# Neural-network predictions (not first-principles results)

| Formula | Space group | System | Functional | Remark | Defect's formation energy in mid-gap, under the growth that favours it [eV] |
|---|---|---|---|---|---|
| cubic MgZn3Se4 | P-43m | As incorporated on the Se sublattice | an ML model of the study of a defect (r2SCAN, against HSE06's band edges) | further charges may be stable | 0.82 |